Estimated by a model fitted to DFT

Crystal, Method, Remark, Separation work [J m⁻²]
silver subfluoride (10-10) [P-3m1] on top of tantalum nitride (10-11) [P-6m2], ML-predicted r2SCAN+rVV10, -, 3.65
NbPd3 (001) [I4/mmm] on top of hafnium diselenide (0001) [P-3m1], ML-predicted r2SCAN+rVV10, this method failed a lab check: work of separation, 1.19